Predictions of a model fitted to DFT for materials that may not exist (not calculations).

At the ML-r2SCAN level, BaMg₂Au₄ (space group I4/mmm) shows an imaginary part of the dielectric function at 633 nm of 23.
According to ML-r2SCAN, Pt₃RhAu₂ (space group P3̄m1) has an imaginary part of the dielectric function at 633 nm of 21.
At the ML-r2SCAN level, VMnNi2 (space group P4/mmm) shows an imaginary part of the dielectric function at 633 nm of 43.
According to ML-r2SCAN, La₂Ni₃Rh (space group R3̄m) has an imaginary part of the dielectric function at 633 nm of 24.
According to ML-r2SCAN, La₃Mg₄Ga₃RuRh₃ (space group Pmmm) has an imaginary part of the dielectric function at 633 nm of 19.
At the ML-r2SCAN level, Mn₂InAl₂ (space group P4/mbm) shows an imaginary part of the dielectric function at 633 nm of 24.
At the ML-r2SCAN level, AgGe3 (space group R-3m) shows an imaginary part of the dielectric function at 633 nm of 20.
At the ML-r²SCAN+rVV10 level, Ca2AgN (space group Cmcm) shows an imaginary part of the dielectric function at 633 nm of 14.
According to ML-r2SCAN, La₂RhZn (space group P2₁/m) has an imaginary part of the dielectric function at 633 nm of 16.
At the ML-r2SCAN level, SrMgAuAg₂ (space group I4̄m2) shows an imaginary part of the dielectric function at 633 nm of 9.
At the ML-r2SCAN level, Zn6Cr5N2 (space group Pmmn) shows an imaginary part of the dielectric function at 633 nm of 24.
At the ML-r2SCAN level, Ti₅Ta₂Mo₅ (space group C2/m) shows an imaginary part of the dielectric function at 633 nm of 25.
At the ML-r2SCAN level, Ni₂CoZrB (space group P4/mmm) shows an imaginary part of the dielectric function at 633 nm of 21.
According to ML-r2SCAN, Ca₂Mg₃Pd₂ (space group C2/m) has an imaginary part of the dielectric function at 633 nm of 7.
At the ML-r2SCAN level, Pd₄CuSn (space group C2/m) shows an imaginary part of the dielectric function at 633 nm of 15.
At the ML-r2SCAN level, CeHf₁₄Ga₇Si₈ (space group Cmmm) shows an imaginary part of the dielectric function at 633 nm of 19.
According to ML-r2SCAN, Ca₂AlSn₂ (space group C2/m) has an imaginary part of the dielectric function at 633 nm of 20.
At the ML-r2SCAN level, Mg₃Pt₂Al (space group Fd3̄m) shows an imaginary part of the dielectric function at 633 nm of 22.
At the ML-r2SCAN level, TbRh₂Ge₂ (space group I4/mmm) shows an imaginary part of the dielectric function at 633 nm of 16.
At the ML-r2SCAN level, Ca₂Rh₃IrGa₄ (space group P4̄m2) shows an imaginary part of the dielectric function at 633 nm of 19.
According to ML-r2SCAN, Pd₆GeSb (space group P4/mmm) has an imaginary part of the dielectric function at 633 nm of 39.
According to ML-r2SCAN, Sn3Li8 (space group F-43m) has an imaginary part of the dielectric function at 633 nm of 8.
According to ML-r2SCAN, Ta₂VGa₂ (space group P4/mbm) has an imaginary part of the dielectric function at 633 nm of 19.
At the ML-r2SCAN level, Ca₈AlTi₂ (space group Immm) shows an imaginary part of the dielectric function at 633 nm of 13.
According to ML-r2SCAN, Cu₂PF₆ (space group C2/c) has an imaginary part of the dielectric function at 633 nm of 0.
At the ML-r2SCAN level, BaAu₃Rh₂ (space group Cmcm) shows an imaginary part of the dielectric function at 633 nm of 18.
At the ML-r2SCAN level, Pd₈Sb₂P (space group C2/m) shows an imaginary part of the dielectric function at 633 nm of 17.
At the ML-r2SCAN level, VTiFe₂ (space group Fm3̄m) shows an imaginary part of the dielectric function at 633 nm of 20.
At the ML-r²SCAN+rVV10 level, Sn12Po3SeO8 (space group P42mc) shows an imaginary part of the dielectric function at 633 nm of 11.
At the ML-r2SCAN level, HfCrGa₅ (space group P4/mmm) shows an imaginary part of the dielectric function at 633 nm of 23.
According to ML-r2SCAN, V2W6Mo (space group C2/m) has an imaginary part of the dielectric function at 633 nm of 26.
According to ML-r2SCAN, WB (space group I4₁/amd) has an imaginary part of the dielectric function at 633 nm of 26.